Formula; Symmetry; Method; Resistivity times mean free path along best axis [×10⁻¹⁶ Ω m²]
La3InGe; Fmmm; ML-r²SCAN; 27.5
SrYRh2; P4/mmm; ML-r²SCAN; 12.4
Ti5Zn2Al; I4/mmm; ML-r²SCAN; 14.8
Ba21La16In3Ga8Si28; I4/m; ML-r²SCAN; 60.2
CuCoPd6; C2/m; ML-r²SCAN; 10.4
TePdZnPb2; I-4m2; ML-r²SCAN; 36.0
Hf5GaSb3; P6_3/mcm; ML-r²SCAN; 28.5
Ca3Ni4In7; C2/m; ML-r²SCAN; 11.9
Mg2ZnAg6Pd8; P-1; ML-r²SCAN; 12.0
Ca2Sc6AgSb7Ir3; I-4; ML-r²SCAN; 35.8
Sr6Mg6Ta2Al3Zn; P4mm; ML-r²SCAN; 22.1
YThScGa3Cu2Pt2; Amm2; ML-r²SCAN; 12.7
Er9Mg6InGa2; P6_3mc; ML-r²SCAN; 25.9
U; P21/m; ML-r²SCAN; 8.2
Sm2ErYP4; P2/m; ML-r²SCAN; 109
NdNi4Si; Cmmm; ML-r²SCAN; 9.3
AlPd6Ag; P4/mmm; ML-r²SCAN; 8.3
Hf2Al2CoAu3; C2/m; ML-r²SCAN; 17.0
Nb12InBi3; Pmmm; ML-r²SCAN; 17.3
HfMnCo2Rh2In2; P-4m2; ML-r²SCAN; 22.3
AgIr; P4/mmm; ML-r²SCAN; 7.4
RbLaHf3As4IrRu4; Cmcm; ML-r²SCAN; 17.3
Ca2HfRh4Ge3; P-4m2; ML-r²SCAN; 17.6
CrB8MoRh4; C2/m; ML-r²SCAN; 15.4
TaCu5Au4; P4/mmm; ML-r²SCAN; 9.2
ZnCo2P2; I4/mcm; ML-r²SCAN; 13.0
Au8GaGe2; C2/m; ML-r²SCAN; 13.6
MgZn4Al2; P-1; ML-r²SCAN; 8.1
Sr4Si2Bi5; P2/m; ML-r2SCAN+rVV10; 19.6
Ta2Se3; C2/c; ML-r²SCAN; 33.3
YZr3Zn9; C2/m; ML-r²SCAN; 16.7
Si2MgAl3; P-4m2; ML-r²SCAN; 10.7